compound & symmetry & case & method & remark & result \\
\hline
Rb2Bi(SeO4)2·6H2O & P21/c & (010) surface, from the bulk band edges & ML-HSE06 & - & IP 6.95 eV \\
AuZn (110) on KF (100) & - & - & ML-r2SCAN+rVV10 with HSE06 band edges & this method failed a lab check & ΦBn 3.44 eV \\
LaAl0.75Lu0.25O3/La0.5Y0.5Al0.25Sc0.75O3 heterostructure, (001) orientation, at the in-plane lattice constant of PbTiO3 & - & - & an ML model of a dielectric-dependent hybrid+SOC & this method failed a lab check & conduction band step from LaAl0.75Lu0.25O3 to La0.5Y0.5Al0.25Sc0.75O3 0.23 eV \\
Li6Co3SnGe2S12 & I-42m & interstitial lithium (Li_i) diffusion, ion charge: 1, path: the easiest & ML-r2SCAN on a learned potential's paths & - & migration energy ΔEm 0.46 eV \\
PtRe2O6 & P-31m & - & ML-HSE06 & - & predicted band gap 0.07 eV \\
La4Ru & Pm-3m & (100) surface plane & ML-r2SCAN & - & energy of hydrogen adsorption with the regularized-restored SCAN (r²SCAN) functional -0.87 eV \\
Mg2Zr5Zn4Pt2 & P-3c1 & (01-12) surface plane & ML-r2SCAN & - & workfunction 3.83 eV \\
Sr4Cd3Si4HgSe16 & Cmc21 & - & ML-r2SCAN & - & bulk modulus 36.2 GPa \\